Neural-network predictions for materials that may not exist

According to ML-r²SCAN+rVV10, rhombohedral MgIn2Se2S2 in R-3m (at 300 K) has an anharmonic phonon linewidth as a percentage of phonon frequency (weighted by heat capacity) of 1.4.

According to ML-r²SCAN shifted to the HSE06 gap, tetragonal Cs4TlF5 in I4 has a birefringence at 589 nm of 0.005.

According to ML-r2SCAN, monoclinic Sr2Pd6CdSi in C2/m has a CIE L* of 78.

According to ML-r2SCAN, orthorhombic Ti2TcAl in Pmma has a maximum Drude plasma frequency of 3.0 eV.

According to ML-r2SCAN, monoclinic Be3Cd10Si2O15 in Pm has an average energy of the polar longitudinal-optic modes of 46 meV.

According to ML-r²SCAN+rVV10 with HSE06 band edges, F_S in rhombohedral MgAl2S4 in R-3m (in the growth that favours it most) (remark: further charges may be stable) has a formation energy in the +1 charge state with the Fermi level at the valence band maximum of -0.9 eV.

At the ML-r²SCAN+rVV10 shifted to the HSE06 gap level, orthorhombic K2PdTe2 in Immm shows an index of refraction along c at a wavelength of 589 nm of 2.5.

According to ML-r²SCAN+U, triclinic Ir2MoO6 in P-1 has a zero-point energy correction of 75 meV atom⁻¹.